ML-r2SCAN+rVV10 predicts that glassy silicon germanium titanium oxide (Si0.43Ge0.32Ti0.25O2) (remark: a learned potential made the glass) has a formation energy of -2.63 eV atom⁻¹.
ML-r2SCAN+rVV10 predicts that glassy tantalum germanium barium oxide (Ge/(Ta+Ge+Ba) = 0.22, Ba/(Ta+Ge+Ba) = 0.15) (remark: a learned potential made the glass) has a formation energy of -2.84 eV atom⁻¹.
ML-r2SCAN+rVV10 predicts that glassy Ca–Cu–H (56 at.% Ca, 22 at.% Cu and 22 at.% H, mass density 2.613 g cm⁻³) (remark: a learned potential made the glass) has a formation energy of -0.09 eV atom⁻¹.
ML-r2SCAN+rVV10 gives glassy SiBON (31.4 at.% Si, 6 at.% B, 44.5 at.% O and 18.2 at.% N) (remark: a learned potential made the glass) a formation energy of -2.26 eV atom⁻¹.
ML-r2SCAN+rVV10 gives glassy hafnium silicon tantalum zirconium oxide (Si/(Hf+Si+Ta+Zr) = 0.26, Ta/(Hf+Si+Ta+Zr) = 0.12, Zr/(Hf+Si+Ta+Zr) = 0.07) (remark: a learned potential made the glass) a formation energy of -3.40 eV atom⁻¹.
ML-r2SCAN+rVV10 predicts that glassy lanthanum lead oxide (Pb/(La+Pb) = 0.38) (remark: a learned potential made the glass) has a formation energy of -2.77 eV atom⁻¹.
ML-r2SCAN gives melt-quenched amorphous Hf–Mg–Si (50 at.% Hf, 44 at.% Mg and 6 at.% Si) (remark: a learned potential made the glass) a formation energy of 0.07 eV atom⁻¹.
ML-r2SCAN+rVV10 predicts that glassy Ge–Sb–Te (58 at.% Ge, 20 at.% Sb and 22 at.% Te) (remark: a learned potential made the glass) has a formation energy of 0.13 eV atom⁻¹.
ML-r2SCAN+rVV10 gives glassy AlHfON (35.9 at.% Al, 6.3 at.% Hf, 40.5 at.% O and 17.3 at.% N) (remark: a learned potential made the glass) a formation energy of -2.68 eV atom⁻¹.
ML-r2SCAN+rVV10 predicts that glassy tantalum lanthanum niobium tellurium oxide (La/(Ta+La+Nb+Te) = 0.2, Nb/(Ta+La+Nb+Te) = 0.07, Te/(Ta+La+Nb+Te) = 0.06) (remark: a learned potential made the glass) has a formation energy of -3.08 eV atom⁻¹.
ML-r2SCAN gives melt-quenched amorphous Fe–Ta–P (58 at.% Fe, 28 at.% Ta and 14 at.% P) (remark: a learned potential made the glass) a formation energy of -0.09 eV atom⁻¹.
ML-r2SCAN+rVV10 gives glassy Mg–Te–Se (36 at.% Mg, 13 at.% Te and 51 at.% Se) (remark: a learned potential made the glass) a formation energy of -0.86 eV atom⁻¹.
ML-r2SCAN+rVV10 predicts that glassy hafnium titanium lanthanum oxide (Ti/(Hf+Ti+La) = 0.24, La/(Hf+Ti+La) = 0.14) (remark: a learned potential made the glass) has a formation energy of -3.67 eV atom⁻¹.
ML-r2SCAN+rVV10 predicts that glassy Ge–Sb–Te–S (21 at.% Ge, 18 at.% Sb, 21 at.% Te and 40 at.% S) (remark: a learned potential made the glass) has a formation energy of -0.14 eV atom⁻¹.
ML-r2SCAN+rVV10 gives glassy Ge–Se–S (18 at.% Ge, 44 at.% Se and 38 at.% S) (remark: a learned potential made the glass) a formation energy of -0.09 eV atom⁻¹.
ML-r2SCAN+rVV10 predicts that glassy aluminum zirconium lead oxide (Zr/(Al+Zr+Pb) = 0.38, Pb/(Al+Zr+Pb) = 0.07) (remark: a learned potential made the glass) has a formation energy of -3.31 eV atom⁻¹.
ML-r2SCAN+rVV10 predicts that glassy lead bismuth zirconium oxide (Bi/(Pb+Bi+Zr) = 0.31, Zr/(Pb+Bi+Zr) = 0.19) (remark: a learned potential made the glass) has a formation energy of -1.83 eV atom⁻¹.
ML-r2SCAN+rVV10 gives amorphous Ni83Al10Ta7 oxide (remark: a learned potential made the glass) a formation energy of -1.87 eV atom⁻¹.
ML-r2SCAN+rVV10 predicts that amorphous Ti56Nb32Se12 (remark: a learned potential made the glass) has a formation energy of -0.20 eV atom⁻¹.
ML-r2SCAN gives melt-quenched amorphous Fe–Al–Cr–B (79 at.% Fe, 10 at.% Al, 2 at.% Cr and 9 at.% B) (remark: a learned potential made the glass) a formation energy of 0.05 eV atom⁻¹.
ML-r2SCAN gives melt-quenched amorphous Mo–Si–P (71 at.% Mo, 21 at.% Si and 8 at.% P) (remark: a learned potential made the glass) a formation energy of -0.08 eV atom⁻¹.
ML-r2SCAN+rVV10 gives amorphous Ge38Si15S15Pb32 (remark: a learned potential made the glass) a formation energy of -0.04 eV atom⁻¹.
ML-r2SCAN predicts that melt-quenched amorphous Fe–Co–B (77 at.% Fe, 7 at.% Co and 16 at.% B) (remark: a learned potential made the glass) has a formation energy of 0.04 eV atom⁻¹.
ML-r2SCAN+rVV10 predicts that glassy InTe (atomic ratio In:Te = 25:75) (remark: a learned potential made the glass) has a formation energy of -0.16 eV atom⁻¹.